Rough figures, taken from calculations and perturbed at random.

Note on a Σ5 (210) CSL boundary in Ir with Cl-for-Ir substitution at the large-volume site: segregation energy normalized by the number of defects with approximate r2SCAN (Ansatz, on a learned potential's structure, mesh ang: 32) is -2.12 eV.
Next is diffusion of the Cl_O-V_O complex in hexagonal lanthanum sesquioxide (charge state +1) (remark: If the spin changes on the way, to 2 unpaired electrons, the barrier in r2SCAN could be as low as 2.40 eV; If the spin changes on the way, to 2 unpaired electrons, the barrier in HSE06 could be as low as 2.57 eV), where approximate r2SCAN puts the E_m in the (0 0 1) plane at about 2.70 eV.
For Au migration by the interstitial mechanism in HfO2 (Pca21, polar orthorhombic, charge +3), the E_m along [0 0 1] expected from approximate r2SCAN is about 1.9 eV.
Question: For diffusion of the Zn_Ni-V_Ni complex in nickel, what is the migration barrier for 3D percolation in approximate r2SCAN? Answer: about 1.21 eV.
Note that the approximate r2SCAN segregation energy normalized by the number of defects for a (10-13) grain boundary in Ru, second form, with its tight atom taken out is -1.77 eV.
Method: approximate r2SCAN; property: unrelaxed work of separation; structure: a largely disordered Ti3Cd electrode on amorphous ZrO2, with 4.5 O/nm² at the interface (remark: a learned potential made the glass); value: 3.66 J/m².
Our approximate r2SCAN estimate of the E(impurity in Ge) − E(impurity in Si) for Cl as an interstitial at the interface of Ge on Si(110) (1.59×10¹⁴ per cm²) (remark: another sort of site lies lower) is -0.2 eV.
The approximate HSE06 prediction for the E_b (energy released on pairing) for neutral defects of the sodium–boron complex (Na_i–B_Si) in elemental silicon is 1.6 eV.
Entry for In substituting for Si in plane 3 (site 1, 4 Si neighbors) at the a-Ti0.50Si0.50/Si interface, sample 10: approximate r2SCAN (VASP, relaxed) ΔSBH for electrons = 0.4 eV.
In the approximate r2SCAN description of Te in place of Ge or Si at the interface of Ge on Si(001) (1.69×10¹⁴ per cm²), the segregation energy from bulk Ge is about -0.1 eV.
Next is the hafnium–fluorine complex (Hf_Zr–F_O) in monoclinic zirconium(IV) oxide, where approximate r2SCAN puts the minimum computed energy of the pair at 4.81 Å relative to the pair at its shortest separation (total charge +1) at about -0.13 eV.
Evaluating the ΔE_v (In0.375Al0.625Sb relative to AlSb) for In0.375Al0.625Sb/AlSb on In0.3125Ga0.6875Sb(001) with approximate HSE06 + spin-orbit coupling gives 0.1 eV.
When the hydrogen–beryllium complex (H_i–Be_Ga) in gallium monoarsenide (remark: at or just beyond a band edge in HSE06) is treated with approximate HSE06, the E_CBM - E(2−/0) is about -0.7 eV.
We report the approximate HSE06 E(impurity in Ge) − E(impurity in Si) for Zn substituting for Ge or Si at the Ge/Si(111) heterointerface (at a coverage of 1.95 × 10¹⁴ atoms cm⁻²) as about -1.1 eV.
In this work, the metastable E_CBM - E(+/2+) for the carbon–carbon complex (C_P–C_P) in indium monophosphide at the approximate HSE06 level is about 0.2 eV.
